Approximate values: calculated results with some random noise added.

The approximate r2SCAN+rVV10 with HSE06 band edges data give the valence band offset ΔE_v (positive if lower in ZnS) for a γ-Bi2MoO6(100)/cubic ZnS(100) junction as about -1.3 eV.
Using approximate r2SCAN+rVV10 with HSE06 band edges, we find that the valence band offset ΔE_v (positive if lower in SrSiO3) for a tetragonal CuAlS2(110)/monoclinic SrSiO3(11-1) junction is about 1.96 eV.
In approximate r2SCAN+rVV10 with HSE06 band edges, the valence band offset ΔE_v (positive if lower in Mg2Si) associated with Fm-3m CaF2(111) on Fm-3m Mg2Si(111) is -7.1 eV.
For P42/mnm ZnF2(101) on P21 Te2O5(001), approximate r2SCAN+rVV10 with HSE06 band edges gives the valence band offset ΔE_v (positive if lower in Te2O5) as -1.2 eV.
The predicted valence band offset ΔE_v (positive if lower in SiC) for Pmn21 Cu2ZnSiS4(010) on 6H SiC(10-10), using approximate r2SCAN+rVV10 with HSE06 band edges, is about 0.76 eV.
With the approximate r2SCAN+rVV10 with HSE06 band edges functional, the valence band offset ΔE_v (positive if lower in GeTe) for a tetragonal CdZnTe2(001) [zincblende (100)]/rhombohedral GeTe(11-20) junction works out to -0.54 eV.
The valence band offset ΔE_v (positive if lower in BaPdS2) obtained with approximate r2SCAN+rVV10 with HSE06 band edges for P63/mmc BN(0001) on Cmcm BaPdS2(010) is -2.40 eV.
For a cubic BN(110)/orthorhombic Ag2SiO3(011) junction, the valence band offset ΔE_v (positive if lower in Ag2SiO3) expected from approximate r2SCAN+rVV10 with HSE06 band edges is about 0.49 eV.
In the approximate r2SCAN+rVV10 with HSE06 band edges description of a rhombohedral Al4C3(0001)/cuprite Cu2O(111) junction, the valence band offset ΔE_v (positive if lower in Cu2O) is -0.91 eV.
The table lists the approximate r2SCAN+rVV10 with HSE06 band edges valence band offset ΔE_v (positive if lower in MnO2) for a rhombohedral KLaTe2(10-11)/tetragonal MnO2(100) junction as about 1.0 eV.
Within approximate r2SCAN+rVV10 with HSE06 band edges, the valence band offset ΔE_v (positive if lower in CeO2) for a tetragonal BaCu2O2(112)/cubic CeO2(111) junction comes to 1.7 eV.
What does approximate r2SCAN+rVV10 with HSE06 band edges give for the valence band offset ΔE_v (positive if lower in HfO2) of I23 Bi12GeO20(100) on Pbca HfO2(001)? 1.34 eV.
For an orthorhombic MgGeN2(010)/tetragonal SrMoO4(001) junction, the approximate r2SCAN+rVV10 with HSE06 band edges valence band offset ΔE_v (positive if lower in SrMoO4) is 1.16 eV.
The valence band offset ΔE_v (positive if lower in SrZn2P2) obtained with approximate r2SCAN+rVV10 with HSE06 band edges for an InSe(0001) (P63/mmc)/trigonal SrZn2P2(0001) junction is -1.16 eV.
The approximate r2SCAN+rVV10 with HSE06 band edges functional places the valence band offset ΔE_v (positive if lower in YPtSb) for a cubic BN(110)/half-Heusler YPtSb(110) junction at -3.1 eV.
The value we adopt for the approximate r2SCAN+rVV10 with HSE06 band edges valence band offset ΔE_v (positive if lower in Si) of a monoclinic Cu2SiS3(010)/cubic Si(100) junction is -0.40 eV.
The valence band offset ΔE_v (positive if lower in Ba2ZnAs2) obtained with approximate r2SCAN+rVV10 with HSE06 band edges for Fd-3m Si(111) on Ibam Ba2ZnAs2(110) is about -0.2 eV.
